Machine-learning estimates, not calculations

Within ML-predicted HSE06, the Fe_i-O_i pair in polar orthorhombic HfO2 is found to have a fixed-charge binding energy (q = -1) of 0.72 eV.
A complex of aluminum replacing an indium atom and a gallium vacancy in InGaZnO4 (P2/m) (an ordered alloy) was studied in ML-HSE06, where its binding energy of the +1 complex equals 0.6 eV.